Surrogate-model predictions

monoclinic zirconium dioxide, strontium-for-zirconium substitution complexed with a phosphorus-for-oxygen substitution by estimated hybrid DFT (HSE06) (remark: shallow levels aren't counted) -> E(+/0) - E_VBM 2.91 eV
3C-silicon carbide, interstitial fluorine atom complexed with a scandium-for-silicon substitution by ML-predicted hybrid DFT (HSE06) (remark: shallow levels aren't counted) -> E(0/2-) - E_VBM 1.47 eV
hafnia (HfO2) [Pca21], titanium-for-hafnium substitution complexed with a niobium-for-hafnium substitution by ML-predicted hybrid DFT (HSE06) -> complex binding energy (isolated defects minus complex) for (Nb_Hf–Ti_Hf)[-] from Nb_Hf[0] + Ti_Hf[-] 0.14 eV
2H-MoS2 [P63/mmc], Be on Mo's site next to interstitial vanadium (V, which isn't a vacancy) by surrogate hybrid DFT (HSE06) (remark: shallow levels aren't counted) -> E_CBM - E(+/0) 1.35 eV
SnO [P4/nmm], Nb migration by the interstitial mechanism, tetragonal, charge +1 by estimated DFT (r2SCAN) -> migration barrier 1.24 eV
alpha-Al2O3 [R-3c], Mn on Al's site next to interstitial F by ML-estimated hybrid DFT (HSE06) -> complex binding energy (isolated defects minus complex) for (Mn_Al–F_i)[-] from Mn_Al[0] + F_i[-] 0.77 eV
B4 zinc(II) oxide, interstitial beryllium atom complexed with an aluminum-for-zinc substitution by ML-hybrid DFT (HSE06) -> complex binding energy (isolated defects minus complex) for neutral pair from neutral constituents -0.94 eV
cubic gallium(III) arsenide, interstitial fluorine atom complexed with an indium-for-gallium substitution by estimated hybrid DFT (HSE06) (remark: shallow levels aren't counted) -> E(+/-) - E_VBM 0.17 eV
alpha-quartz GeO2 [P3121], Hf on Ge's site next to Ti on Ge's site by ML-estimated hybrid DFT (HSE06) -> complex binding energy (isolated defects minus complex) for (Hf_Ge–Ti_Ge)[+] from Hf_Ge[0] + Ti_Ge[+] 0.39 eV
InP [F-43m], C migration by the vacancy mechanism, zinc-blende, on P's site, paired with a vacancy of P, charge -2 by surrogate hybrid DFT (HSE06) -> migration barrier 2.07 eV
zircon-type hafnium orthosilicate [I41/amd], diffusion of interstitial tungsten, charge state 0 by ML-estimated hybrid DFT (HSE06) -> migration barrier 1.29 eV
zinc-blende boron arsenide, silicon-for-arsenic substitution complexed with a bromine-for-arsenic substitution by surrogate hybrid DFT (HSE06) -> complex binding energy (isolated defects minus complex) for neutral pair from neutral constituents 1.84 eV
bixbyite scandia, interstitial chlorine atom complexed with a molybdenum-for-scandium substitution by ML-hybrid DFT (HSE06) -> complex binding energy (isolated defects minus complex) for (Mo_Sc–Cl_i)[0] from Mo_Sc[+] + Cl_i[-] 1.08 eV
bixbyite In2O3 [Ia-3], F on O's site next to S on O's site by ML-estimated hybrid DFT (HSE06) (remark: shallow levels aren't counted) -> E(5+/3+) - E_VBM 0.53 eV
boron nitride (BN) [F-43m], interstitial chlorine atom complexed with a copper-for-boron substitution by ML-estimated hybrid DFT (HSE06) -> complex binding energy (isolated defects minus complex) for (Cu_B–Cl_i)[3-] from Cu_B[2-] + Cl_i[-] 0.09 eV
IGZO (InGaZnO4) [P2/m], indium-site vacancy complexed with a tantalum-for-zinc substitution, ordered arrangement of the alloy atoms by ML-estimated hybrid DFT (HSE06) (remark: shallow levels aren't counted) -> E(2+/+) - E_VBM 0.3 eV